Machine-learning estimates for possibly hypothetical materials

compound  theory  remark  separation energy per unit area [J/m^2]
bilayer SiSb₂Te₄  ML-r²SCAN+rVV10  this method failed a lab check  0.329